Crystal; Symmetry; Theory; Result
FeCo2Ga/SiGe(001) interface; -; ML-r2SCAN; interfacial energy σ 1.84 J m⁻²
Rb2TlIrF8 (rubidium thallium iridium fluoride); R3; ML-r2SCAN; effective hole mass 25.5 mₑ